Machine-learning estimates, not calculations

[ML-r²SCAN+rVV10] Pm-3m TmTl(111) on P63/mmc BN(0001) (remark: this method failed a lab check: work of separation): ideal work of separation = 0.54 J m-2
[ML-r²SCAN+rVV10] I4/mmm WSi2(001) on P4/nmm ZrS(001): ideal work of separation = 1.61 J m-2
[ML-r²SCAN+rVV10] orthorhombic Ti₃B₄(001)/orthorhombic V₆Si₅(011) stack: ideal work of separation = 3.61 J m-2
[ML-r²SCAN+rVV10] trigonal Se(10-10)/rhombohedral BaTiF₆(01-12) stack: ideal work of separation = 0.2 J m-2
[ML-r²SCAN+rVV10] cubic GaAs(110)/PbFCl-type NdSF(001) stack: ideal work of separation = 0.64 J m-2
[ML-r²SCAN+rVV10] tetragonal TeO₂(110)/ε-GaSe(0001) stack: ideal work of separation = 0.24 J m-2
[ML-r²SCAN+rVV10] cubic Ge(100)/orthorhombic CoAsS(100) stack: ideal work of separation = 1.73 J m-2
[ML-r²SCAN+rVV10] marcasite-type NiSb₂(101)/rhombohedral SrNiF₆(11-20) stack (remark: this method failed a lab check: work of separation): ideal work of separation = 1.43 J m-2